The following values are all machine-learning estimates of the named functional's results, rather than calculations or measurements. Some random noise has been added.

Using estimated HSE06, we find that the Eb for neutral pair from neutral constituents (isolated defects minus complex) for Ru on C's site next to interstitial N in C (Fd-3m) is 2.2 eV.
As for the lanthanum-selenium pair (La_Si–Se_Ge) in zinc-blende Si0.5Ge0.5 (an ordered alloy), the binding energy (positive if they attract) (between neutral defects) with estimated HSE06 comes out at about 2.9 eV.
[estimated r2SCAN+rVV10] The relaxed work of adhesion for an overlayer of Cr (110) on NiGe (210) (MnP structure) with 8.0 atoms/nm² of silicon at the buried interface (remark: this method has passed no lab check, and failed one on pairs that react) is 2.68 J/m².
The estimated HSE06 value of the total neutral-cluster binding energy for the vacancy-dopant cluster InZn3V in Ge is about 3.74 eV.
Estimated binding energy E_b (neutral pair from neutral constituents, energy released on pairing) for a Cl substitutional paired with Fe at an interstitial site (Cl_Si–Fe_i) in elemental silicon (Si) (estimated HSE06): about 1.9 eV.
The segregation energy that estimated r2SCAN assigns to interstitial vanadium at the junction of PdGe and Si (111) (remark: an idealized interface) is about -1.6 eV.
For substitutional nitrogen located at the Si (111)/Gd5Si3 boundary (remark: an idealized interface), the dopant segregation energy (best interface site relative to the semiconductor interior, negative if the interface is preferred) expected from estimated r2SCAN is -3.7 eV.
With estimated HSE06, the pair binding energy (positive means attraction) for neutral defects for a substitutional zinc atom adjacent to a lithium interstitial in α-germanium is about 1.00 eV.
The estimated r2SCAN number for the bulk-to-interface segregation energy of the carbon interstitial at the boundary between Si (111) and a film of Er (remark: an idealized interface) is -3.4 eV.
Property: segregation energy (negative when the best interface site is more stable than a site inside the semiconductor); system: an interstitial hydrogen atom at the boundary between Ge (110) and a film of Hf (remark: an idealized interface); estimated r2SCAN value: -1.86 eV.
The estimated HSE06 functional places the binding energy (positive if they attract) (between neutral defects) for the Zr–Ag complex (Zr_Si–Ag_Ge) in zinc blende Si0.5Ge0.5 (F-43m, long-range-ordered alloy) at about 1.0 eV.
For monolayer MoS2 with the Mo vacancy sitting right next to one palladium atom adsorbed on the sheet, the pair binding energy (energy of the isolated neutral defects minus that of the neutral pair) expected from estimated HSE06 is 4.12 eV.
The estimated r2SCAN+rVV10 data give the relaxed work of adhesion for CoSi2 (110) (fluorite structure) coated with Sb (0001), with an amount of sulfur equivalent to 2.14 ML at the boundary (remark: this method has passed no lab check, and failed one on pairs that react) as 0.65 J/m².
